# Properties predicted by machine learning for materials that may not exist (not simulated directly)

With ML-r²SCAN, we obtain for Ni solute in Ti at 500 K a ΔG_seg (bulk → GB) of -0.6 eV.
With ML-r²SCAN+rVV10, we obtain for the (01-12) surface of BaCaMgTe3 [R3m] a VBM depth below vacuum of 4.9 eV.